RbBrCl (#42) was studied in ML-HSEsol (remark: without LO-TO splitting), where its highest phonon wavenumber at q = 0 (without LO–TO splitting) equals 250 cm⁻¹.
Within ML-r2SCAN+rVV10, Hf3SbS8 (#166) (remark: without LO-TO splitting) is found to have a highest phonon wavenumber at q = 0 (without LO–TO splitting) of 332 cm⁻¹.
ZnCu2WN4 (#31) was studied in ML-r²SCAN (remark: without LO-TO splitting), where its highest phonon wavenumber at q = 0 (without LO–TO splitting) equals 906 cm⁻¹.
NiPd3O4 (Pmna) was studied in ML-PBEsol+U (remark: without LO-TO splitting), where its highest phonon wavenumber at q = 0 (without LO–TO splitting) equals 631 cm⁻¹.
Within ML-r2SCAN+rVV10, BiAlAsP (#9) (remark: without LO-TO splitting) is found to have a highest phonon wavenumber at q = 0 (without LO–TO splitting) of 414 cm⁻¹.
La3Bi3Al2SnO14 (#81) was studied in ML-r2SCANh (remark: without LO-TO splitting), where its highest phonon wavenumber at q = 0 (without LO–TO splitting) equals 793 cm⁻¹.
RaW2O5 (#15) was studied in ML-r²SCAN (remark: without LO-TO splitting), where its highest phonon wavenumber at q = 0 (without LO–TO splitting) equals 755 cm⁻¹.
Fr2SiO3 (#12) was studied in ML-r2SCAN+rVV10 (remark: without LO-TO splitting), where its highest phonon wavenumber at q = 0 (without LO–TO splitting) equals 1010 cm⁻¹.
CdTi2O5 (#63) was studied in ML-r2SCAN+U (remark: without LO-TO splitting), where its highest phonon wavenumber at q = 0 (without LO–TO splitting) equals 833 cm⁻¹.
Within ML-r2SCAN+rVV10, C2H12ClNNa2O8P2 (#11) (remark: without LO-TO splitting) is found to have a highest phonon wavenumber at q = 0 (without LO–TO splitting) of 3636 cm⁻¹.
C26H20N4O18Tb2 (#2) was studied in ML-r2SCAN+rVV10 (remark: without LO-TO splitting), where its highest phonon wavenumber at q = 0 (without LO–TO splitting) equals 3591 cm⁻¹.
Within ML-r²SCAN, YHf2F11 (C2/m) (remark: without LO-TO splitting) is found to have a highest phonon wavenumber at q = 0 (without LO–TO splitting) of 650 cm⁻¹.
Cs2AuH2I (#123) was studied in ML-r2SCAN+rVV10 (remark: without LO-TO splitting), where its highest phonon wavenumber at q = 0 (without LO–TO splitting) equals 1530 cm⁻¹.
TaVAg6Te4Se4 (C2/c) was studied in ML-r2SCAN+rVV10 (remark: without LO-TO splitting), where its highest phonon wavenumber at q = 0 (without LO–TO splitting) equals 288 cm⁻¹.
Within ML-r²SCAN, WB (#141) (remark: without LO-TO splitting) is found to have a highest phonon wavenumber at q = 0 (without LO–TO splitting) of 657 cm⁻¹.
Sc2S3 (#62) was studied in ML-r²SCAN (remark: without LO-TO splitting), where its highest phonon wavenumber at q = 0 (without LO–TO splitting) equals 378 cm⁻¹.
Within ML-r2SCAN+rVV10, Sr2Mg2TaAlS8 (#121) (remark: without LO-TO splitting) is found to have a highest phonon wavenumber at q = 0 (without LO–TO splitting) of 497 cm⁻¹.
Within ML-r²SCAN, AgAsP2Se6 (#148) (remark: without LO-TO splitting) is found to have a highest phonon wavenumber at q = 0 (without LO–TO splitting) of 460 cm⁻¹.
Within ML-r²SCAN, KOH·H2O (#14) (remark: without LO-TO splitting) is found to have a highest phonon wavenumber at q = 0 (without LO–TO splitting) of 3617 cm⁻¹.
Sr4P2O (#139) was studied in ML-r²SCAN (remark: without LO-TO splitting), where its highest phonon wavenumber at q = 0 (without LO–TO splitting) equals 384 cm⁻¹.
Within ML-r2SCAN+rVV10, Na12Mg2W3O17 (#2) (remark: without LO-TO splitting) is found to have a highest phonon wavenumber at q = 0 (without LO–TO splitting) of 808 cm⁻¹.
Within ML-r²SCAN, LuZn18Co21 (#140) (remark: without LO-TO splitting) is found to have a highest phonon wavenumber at q = 0 (without LO–TO splitting) of 305 cm⁻¹.
Within ML-r2SCAN+rVV10, Rb2Ni3S4 (#194) (remark: without LO-TO splitting) is found to have a highest phonon wavenumber at q = 0 (without LO–TO splitting) of 376 cm⁻¹.
Within ML-r²SCAN, Li6Mn2ON2S (P4bm) (remark: without LO-TO splitting) is found to have a highest phonon wavenumber at q = 0 (without LO–TO splitting) of 721 cm⁻¹.
Within ML-HSE, Na2Fe5Ag3O10 (Pna21) (remark: without LO-TO splitting) is found to have a highest phonon wavenumber at q = 0 (without LO–TO splitting) of 763 cm⁻¹.
Within ML-r2SCANh, KBiSb4O4F16 (Pnn2) (remark: without LO-TO splitting) is found to have a highest phonon wavenumber at q = 0 (without LO–TO splitting) of 873 cm⁻¹.
Within ML-r2SCAN+U, Ge9Mo7W2O34 (#121) (remark: without LO-TO splitting) is found to have a highest phonon wavenumber at q = 0 (without LO–TO splitting) of 868 cm⁻¹.
Within ML-r²SCAN, LiSr4B3N6 (P4/mmm) (remark: without LO-TO splitting) is found to have a highest phonon wavenumber at q = 0 (without LO–TO splitting) of 1844 cm⁻¹.
Within ML-r²SCAN, AgNO3 (Pbca) (remark: without LO-TO splitting) is found to have a highest phonon wavenumber at q = 0 (without LO–TO splitting) of 1438 cm⁻¹.
Ni(HMoO3)2·2H2O (P21/c) was studied in ML-r2SCAN+rVV10 (remark: without LO-TO splitting), where its highest phonon wavenumber at q = 0 (without LO–TO splitting) equals 3612 cm⁻¹.
BaTcO3 (#62) was studied in ML-r²SCAN (remark: without LO-TO splitting), where its highest phonon wavenumber at q = 0 (without LO–TO splitting) equals 734 cm⁻¹.
ScAsO4 (#88) was studied in ML-r²SCAN (remark: without LO-TO splitting), where its highest phonon wavenumber at q = 0 (without LO–TO splitting) equals 831 cm⁻¹.